Machine-learning estimates, not calculations

cubic RuAl(100) covered by tetragonal FePt(101) by estimated r2SCAN+rVV10 -> work of separation 4.13 J/m²
tetragonal Cu₂CdSnS₄(001) covered by cubic TiIr₃(100) by estimated r2SCAN+rVV10 (remark: this method failed a lab check: work of separation) -> work of separation 2.78 J/m²
R-3c Zr3O(10-11) on I41md TaAs(103) by estimated r2SCAN+rVV10 -> work of separation 2.79 J/m²
Fm-3m Pt(111) on Pnma Ca2Sn(100) by estimated r2SCAN+rVV10 (remark: this method failed a lab check: work of separation) -> work of separation 2.65 J/m²
tetragonal PbTiO₃(100) covered by monoclinic BaTi₂O₅(101̄) by estimated r2SCAN+rVV10 -> work of separation 1.66 J/m²
bcc Li(111) covered by tetragonal Cr₅B₃(101) by estimated r2SCAN+rVV10 -> work of separation 2.68 J/m²
cubic GaP(111)A covered by orthorhombic CuTe(001) by estimated r2SCAN+rVV10 (remark: this method failed a lab check: work of separation) -> work of separation 0.37 J/m²
Pm-3m TiIr3(110) on Pm-3m ScPd3(111) by estimated r2SCAN+rVV10 -> work of separation 3.84 J/m²